Estimated by a model fitted to DFT

At the ML-estimated r²SCAN+rVV10 level, Fm-3m ThP(100) on R32 Ni3S2(01-12) shows a work of separation of 2.78 J/m2.
At the ML-estimated r²SCAN+rVV10 level, Pnma LaYO3(110) on I-42d ZnSiAs2(100) shows a work of separation of 1.01 J/m2.
At the ML-estimated r²SCAN+rVV10 level, a cubic Bi$_2$Ir$_2$O$_7$(111)/hexagonal BN(0001) junction (remark: this method failed a lab check: work of separation) shows a work of separation of 0.53 J/m2.
According to ML-estimated r²SCAN+rVV10, a cubic Mg$_3$NF$_3$(100)/cubic CdSe(110) junction has a work of separation of 0.48 J/m2.